MnHfO4 (P-1, #2), O(i) / ML-r²SCAN with HSE06 band edges (remark: further charges may be stable) / donor level (+/0) above E_v: 1.14 eV